Approximate values from a learned model for materials that may not exist:

CuAl6 in Cmcm was studied in ML-r2SCAN, where its universal anisotropy index equals 0.29.